monolayer MoSSe (Se side down)/ZrSiTe interface by ML-r2SCAN+rVV10 → work of separation without relaxation 0.29 J m-2
PtSe2(0001) (P-3m1) deposited on ScPd3(100) (Pm-3m) by ML-r2SCAN+rVV10 (remark: this method failed a lab check) → W_sep 1.79 J m-2
HfRh2 (space group Cmcm), Rh and Hf on each other's sites, charge: 0 by ML-r2SCAN → formation energy of a close antisite pair 2.47 eV
monoclinic Mg2H16C20I3Br3N4 (space group C2/c) by ML-HSE06 → ε_inf 3.11
monoclinic MgNi2TeO6 (space group P2_1/c) by ML-r2SCAN+U → hole effective mass mp* 7.3 mₑ
Zn2SnO4(100) (Imma) [spinel (110)] with a CaCN2(01-12) (R-3m) overlayer, lattice match 2 by ML-r2SCAN+rVV10 with HSE06 band edges → valence band discontinuity ΔEv (positive if higher in CaCN2) 1.08 eV
hexagonal Ac3InAlS7 (space group P6_3) by ML-r2SCAN → modulus of rigidity 23.1 GPa
rhombohedral Mg9Zn3Ag2Ge (space group R-3) by ML-r2SCAN+rVV10 → bulk modulus B 55 GPa